Surrogate-model predictions

- diamond-cubic Ge (space group Fd-3m), H interstitial beside a Cl_Ge substitution: surrogate HSE06 (remark: shallow levels aren't counted) +2/+1 charge-state transition energy above the VBM 0.39 eV
- β-Si3N4, Sr on the Si site beside La replacing a Si atom: ML-HSE06 (remark: shallow levels aren't counted) position of the 0/-1 level above the VBM 1.37 eV
- alpha-Al2O3, one Fe atom in an interstitial position as a nearest neighbour of the S-on-O substitution: ML-predicted HSE06 (remark: shallow levels aren't counted) ε(+2/+1) − E_V 3.39 eV
- C (space group Fd-3m), Mg on C's site next to interstitial Cu: ML-predicted HSE06 (remark: shallow levels aren't counted) ε(0/-1) above the valence band maximum 2.34 eV
- hexagonal La2O3, Ge on La's site next to interstitial Cr: estimated HSE06 (remark: shallow levels aren't counted) -3/-4 level relative to the VBM 5.29 eV
- zinc-blende BAs, nearest-neighbour pair of Na at an interstitial site and the F-on-As substitution: ML-predicted HSE06 (remark: shallow levels aren't counted) +2/+1 charge-state transition energy above the VBM 0.14 eV
- rhombohedral LaAlO3, Nb on Al's site next to S on O's site: ML-estimated HSE06 (remark: shallow levels aren't counted) E(+1/0) − E_VBM 4.28 eV
- rock-salt MgO, F_O-O_i pair: surrogate HSE06 (remark: shallow levels aren't counted) ε(+2/+1) − E_V 0.17 eV
- wurtzite AlN (space group P63mc), nearest-neighbour configuration of one Zr atom in place of a host Al atom and one Na atom in an interstitial position: ML-estimated HSE06 (remark: shallow levels aren't counted) transition level above valence band (+1/0) 4.45 eV
- monoclinic ZrO2 (space group P21/c), Be-on-Zr substitution directly beside a single Mn atom replacing Zr: ML-predicted HSE06 (remark: shallow levels aren't counted) ε(-3/-4) above the valence band maximum 3.34 eV
- rutile SnO2, one Se atom in place of a host O atom as a nearest neighbour of an extra H atom between lattice sites: ML-HSE06 (remark: shallow levels aren't counted) (+5/+3) level measured from the valence band maximum 0.23 eV
- 2H-WSe2, interstitial C immediately neighbouring one F atom in an interstitial position: ML-estimated HSE06 (remark: shallow levels aren't counted) transition level above valence band (0/-1) 1.35 eV
- baddeleyite-type HfO2, nearest-neighbor pair of oxygen on the hafnium site and molybdenum in place of one hafnium atom: ML-HSE06 (remark: shallow levels aren't counted) -4/-5 thermodynamic level (from VBM) 5.35 eV
- bulk 2H-MoS2, Be at a site normally held by Mo as a nearest neighbour of P occupying one Mo site: surrogate HSE06 (remark: shallow levels aren't counted) transition level above valence band (-2/-3) 1.06 eV
- diamond cubic Si (space group Fd-3m), substitutional Pd on the Si site directly beside an extra Co atom between lattice sites: ML-estimated HSE06 (remark: shallow levels aren't counted) transition level above valence band (+1/0) 0.48 eV
- anatase TiO2 (space group I41/amd), Mo replacing a Ti atom paired with W replacing a Ti atom: ML-predicted HSE06 (remark: shallow levels aren't counted) transition level above valence band (+1/0) 3.6 eV